Machine-learning estimates for real and hypothetical materials

TiGa$_{3}$ [P6$_{3}$/mmc, No. 194], (20-21) surface by ML-r2SCAN -> work function 4.35 eV
MgGa2SiP4 [I-42m] by ML-HSE06 -> predicted band gap 2.18 eV
non-crystalline Mo-B-W (21 at.% B and 6 at.% W, balance Mo) by ML-r2SCAN (remark: a learned potential made the glass) -> density ρ 9.91 g/cc
YHfSc$_{3}$N$_{5}$ [P-31m, No. 162], (10-10) surface by ML-PBEsol -> surface energy γ 2.15 J m-2